Surrogate-model predictions

According to surrogate HSE06, a complex of zinc at a carbon site and an extra, interstitial fluorine atom in C [Fd-3m] has a binding energy of the complex formed via Zn_C(-1) + F_i(-1) → Zn_C–F_i(-2) of 0.21 eV.

According to ML-HSE06, interstitial Ni as a nearest neighbour of S occupying one Si site in 3C-SiC has a binding energy for S_Si(+1) + Ni_i(0) → S_Si–Ni_i(+1) of 0.53 eV.

At the ML-HSE06 level, C on the O site paired with an extra, interstitial Li atom in α-Al2O3 shows a fixed-charge binding energy for C_O(+4) + Li_i(+1) → C_O–Li_i(+5) of -1.02 eV.

According to ML-predicted HSE06, the Sc_Ga-V_Ga pair in beta-Ga2O3 [C2/m] has a pair binding energy at total charge 0 of 0 eV.

At the ML-predicted HSE06 level, Fe in place of one Ti atom next to interstitial C in rutile TiO2 [P42/mnm] shows a binding energy of the pair in charge state +4 of 0.44 eV.

At the ML-predicted HSE06 level, a single Li interstitial as a nearest neighbour of one F atom in an interstitial position in silicon shows a fixed-charge binding energy (q = 0) of 0.89 eV.

At the estimated HSE06 level, a Cu interstitial beside an O vacancy in α-quartz SiO2 shows a binding energy evaluated at mid-gap of 0.85 eV.

According to ML-HSE06, the Ca_Zn-S_O complex in wurtzite ZnO [P63mc] has an energy gain upon Ca_Zn(0) + S_O(+2) → Ca_Zn–S_O(+2) of 0.08 eV.

At the estimated HSE06 level, Sc substituting for Ga adjacent to the Se_N substitutional defect in alpha-GaN shows a defect-pair binding energy for Sc_Ga(0) + Se_N(+1) → Sc_Ga–Se_N(+1) of -0.03 eV.

At the surrogate HSE06 level, bismuth replacing a germanium atom paired with a cobalt atom at an interstitial site in α-Ge shows a binding energy evaluated at the conduction band's bottom of -0.09 eV.

According to ML-predicted HSE06, one Mg atom in place of a host Ga atom in the first coordination shell of a single K atom replacing Ga in crystalline InGaZnO4, with Ga and Zn ordered in rows has an energy released by the reaction K_Ga(-2) + Mg_Ga(-1) → K_Ga–Mg_Ga(-3) of -0.71 eV.

At the estimated HSE06 level, Ba substituting for Zr as a nearest neighbour of the In-on-Zr substitution in monoclinic ZrO2 [P21/c] shows a binding energy for all-neutral constituents of 1.06 eV.

According to ML-HSE06, the Zr_Hf substitutional defect and the Lu_Hf substitutional defect on neighbouring sites in ferroelectric orthorhombic HfO2 has a defect-pair binding energy for Lu_Hf(0) + Zr_Hf(0) → Lu_Hf–Zr_Hf(0) of -0.01 eV.

According to surrogate HSE06, O at an interstitial site with the Zn-on-La substitution as its nearest neighbour in hexagonal La2O3 [P-3m1] has a binding energy (positive if they attract) (Zn_La(0) + O_i(0) → Zn_La–O_i(0)) of 0.53 eV.

According to ML-HSE06, the nearest-neighbour configuration of the Mn_Al substitutional defect and Li at an interstitial site in w-AlN has a pair binding energy (Mn_Al(-1) + Li_i(+1) → Mn_Al–Li_i(0)) of 0.9 eV.

According to estimated HSE06, Na substituting for Sn next to the Hf_Sn substitutional defect in romarchite (SnO) has a binding energy in the neutral charge state of 0.02 eV.

At the surrogate HSE06 level, P on Si's site next to Pd on Ge's site in zinc-blende SiGe [F-43m] (an ordered alloy) shows a neutral binding energy of 1.26 eV.